| Formula | Functional | Valence band discontinuity ΔE$_v$ (positive if higher in the film) [eV] |
|---|---|---|
| F-43m GaSb(110) on Pm-3m CsPbBr3(100), fit 2 | ML-r2SCAN+rVV10 with HSE06 band edges | 0.8 |
| KBiS$_2$(11-20) on a hexagonal MoTe$_2$(0001) substrate | ML-r2SCAN+rVV10 with HSE06 band edges | -0.3 |
| MgO(100) on a FeSi$_2$(010) substrate | ML-r2SCAN+rVV10 with HSE06 band edges | -3.0 |
| AlAs(110) on a cubic C(110) substrate | ML-r2SCAN+rVV10 with HSE06 band edges | -0.3 |